Machine-learning estimates, not calculations

| compound | functional | remark | ideal work of separation [J/m²] |
|---|---|---|---|
| face-centered cubic Rh(100)/orthorhombic Bi₂SiO₅(100) | ML-predicted r2SCAN+rVV10 | this method failed a lab check: work of separation | 2.09 |
| cubic SrPd₂(100)/tetragonal Ca₂ZnN₂(001) | ML-predicted r2SCAN+rVV10 | this method failed a lab check: work of separation | 1.23 |